We used a machine-learned model to estimate what the named method would give for every value below; these are not calculations or measurements. Some random noise has been added.

The surrogate r2SCAN result for the segregation energy of an interstitial vanadium atom where CaSi meets Ge(110) (remark: an idealized interface) is -1.1 eV.
Estimated segregation energy (best interface site versus semiconductor bulk, negative values favour pile-up) for one vanadium atom in an interstitial position located at the Si(111)/Re boundary (remark: an idealized interface) (surrogate r2SCAN): -1.80 eV.
For the Ni(111)/MgGa<sub>2</sub>O<sub>4</sub>(001) junction incorporating B at an areal density of 13.7 nm^-2 (remark: not checked against measurements), surrogate r2SCAN gives the impurity-modified work of separation as 1.2 J/m^2.
[surrogate r2SCAN] The segregation energy per atom (most stable interface position minus a position inside the semiconductor) for a single Si atom replacing Ge at the buried interface of a-La<sub>0.6</sub>Al<sub>0.4</sub>O<sub>1.5</sub>-covered Ge(001) (remark: an idealized interface; a learned potential made the glass) is -2.0 eV.
Density functional theory with surrogate r2SCAN puts the relaxed separation energy per unit area for the Pd(111)/polar orthorhombic hafnia-structured ZrO<sub>2</sub>(210) stack with 1/4 ML of F between the layers (remark: not checked against measurements) at about 0.8 J/m^2.
For Ba on Si's site next to Ca on Si's site in diamond cubic Si (Fd-3m), surrogate HSE06 gives the pairing energy for neutral defects (positive means attraction) as 2.10 eV.
Going by surrogate r2SCAN, the best-site segregation energy for one Ru atom in an interstitial position at the buried interface of EuSi<sub>2</sub>-covered Ge(110) (remark: an idealized interface) should be -4.0 eV.
The surrogate r2SCAN value of the best-site segregation energy for a single Mn interstitial at the interface of Si(001) with an overlayer of TiB (remark: an idealized interface) is -2.5 eV.
The work of separation (relaxed, with the impurity staying on whichever surface gives the lower energy) for MgO(001) covered first with an amount of C equivalent to 0.12 ML and then with Cu<sub>3</sub>Au(111) (remark: not checked against measurements), according to surrogate r2SCAN, is 0.5 J/m^2.
Evaluating the work of separation after relaxation for a film of Ni(001) on SrO(001) with F impurities at 7.6e14 cm⁻² at the interface (remark: not checked against measurements) with surrogate r2SCAN gives about 0.6 J/m^2.
For the binding energy (positive if they attract) (between neutral defects) for the Re-Br pair (Re<sub>Ge</sub>–Br<sub>Si</sub>) in zincblende Si<sub>0.5</sub>Ge<sub>0.5</sub> (F-43m, no. 216, an ordered alloy), the surrogate HSE06 value is 1.6 eV.
Estimated relaxed separation energy per unit area for the Ag(111)/TaN-terminated Ta<sub>2</sub>N(11-21) stack with S at 7.8 atoms per nm² between the layers (remark: this method has passed no lab check, and failed one on pairs that react) (surrogate r²SCAN+rVV10): 0.9 J/m^2.
